ML estimates for possibly hypothetical materials (not calculations).

film of monoclinic BiVO4(010) on Ag2ZnSnS4(001) / ML-r2SCAN+rVV10 with HSE06 band edges / valence band offset (film relative to the substrate): -2.25 eV
In3Sn3Mo2S4(0001) [No. 156] / ML-RPBE / ΔE_H (RPBE): 0.26 eV
Fm-3m Co(111) on I41/a BaMoO4(101) / ML-r2SCAN+rVV10 with HSE06 band edges (remark: this method failed a lab check) / Schottky barrier to the conduction band: 1.34 eV
GaBN2 [No. 166] / ML-r2SCAN meta-GGA / r2SCAN electronic dielectric constant: 5.37
NaNi3Hg4Tl(10-13) [No. 191] / ML-r2SCAN meta-GGA / surface energy σ: 0.61 J/m2
Rb4Al5Sb7 [No. 225] / ML-r2SCAN+rVV10 / shear modulus G: 17.1 GPa
a-Al16.8Si14.7W3.5O65 / ML-r2SCAN with HSE06's shift (remark: a learned potential made the glass; this method failed a lab check) / predicted Tauc gap: 4.83 eV
Sr2ScAsO6 [No. 225] / ML-r2SCAN meta-GGA / incompressibility: 174 GPa